These calculated values have been blurred a little, so none is exact.

The approximate HSE data give the binding energy (positive if they attract) (between neutral defects) for the antimony–arsenic complex (Sb_{Ge}–As_{Ge}) in diamond-cubic Ge (Fd3̄m) as -0.5 eV.
At the approximate r²SCAN level, the vacancy formation energy for vacancy-mediated chromium diffusion on the molybdenum sublattice in bcc Mo (Im3̄m) is 3.2 eV.
Note on B_Ge or B_Si at the Si₀.₅Ge₀.₅/Ge(001) heterointerface (sheet concentration of 1.55×10¹⁴ atoms/cm²) (remark: the alloy is an ordered stand-in): segregation energy (from the interior of Si0.5Ge0.5) with approximate HSE is about -0.15 eV.
Estimated electron barrier from the first layer into the second for the interface of AlP with AlGaP (Al fraction 0.625) on a (001) AlP substrate (approximate HSE06 with spin–orbit coupling): about -0.08 eV.
Approximate r²SCAN+rVV10 | single-layer HfSe₂ supported on RuO₂(110) | unrelaxed work of separation | 0.0 J/m²
With exchange and correlation described by approximate r²SCAN, the valence band offset (In0.5Ga0.5P less GaAs) for the In₀.₅Ga₀.₅P/GaAs(001) interface is about -0.21 eV.
